Approximate values from a learned model for possibly hypothetical materials (not calculations)

ML-r2SCAN+rVV10 run on amorphous 49ZrO2-36WO3-8HfO2-7TeO2 (mol%) (remark: a learned potential made the glass) finished: formation energy per atom (E_form) = -2.9 eV per atom